Machine-learning estimates, not calculations

We ran estimated r2SCAN+rVV10 on I4/mcm W2B(101) on Pm-3m MgAg(110) and found that its ideal work of separation is 2.99 J/m2.